Ca2NiRh3O8 [Cm] by ML-DFT (r2SCAN) → hole effective mass mp* 5.0 m_0
ZnSi2O5 [Cmme, no. 67] by ML-r2SCAN+rVV10 → hole effective mass mp* 3.3 m_0
RbTcO2F4 [P-421m] by ML-r2SCAN+rVV10 → hole effective mass mp* 37 m_0
manganese(II) carbonate (MnCO3) [P2/c, no. 13] by ML-r2SCAN+U → hole effective mass mp* 6.5 m_0
Th2N2Te [I4/mmm] by ML-r2SCAN+rVV10 → hole effective mass mp* 0.50 m_0
C12H16CaN12O16K2 [C2/m] by ML-r2SCAN+rVV10 → hole effective mass mp* 17.2 m_0
CH5BN2S [Pnma, no. 62] by ML-r2SCAN+rVV10 → hole effective mass mp* 2.88 m_0
tetracesium lead hexabromide (Cs4PbBr6) [R-3c, no. 167] by ML-r2SCAN+rVV10 → hole effective mass mp* 6.9 m_0
AcMg2NbGe3N8 [P312, no. 149] by ML-DFT (r2SCAN) → hole effective mass mp* 1.56 m_0
Ti14H24N6O12S2Mg [P-1, no. 2] by ML-r2SCAN+rVV10 → hole effective mass mp* 10.0 m_0
YAl3N4 [Cm] by ML-r2SCAN, averaged at 300 K, over all directions → avg. mh* 3.3 m_0
C26H36Zn2N2S6 [P-1, no. 2] by ML-r2SCAN+rVV10 → hole effective mass mp* 7.9 m_0
CdZn4S5 [R3m] by ML-HSE06 with spin-orbit coupling where it matters, averaged at 300 K, over all directions → ⟨mh*⟩ (HSE06) 0.97 m_0
Fr3Zr2Ti4Mn6Cl30 [P-1, no. 2] by ML-r2SCAN+U+rVV10 → hole effective mass mp* 16.2 m_0
C12H10N2CoS2 [C2/c, no. 15] by ML-r2SCAN+rVV10 → hole effective mass mp* 12.7 m_0
Ba2SrMgTa2O9 [P-3m1, no. 164] by ML-DFT (r2SCAN) → hole effective mass mp* 2.18 m_0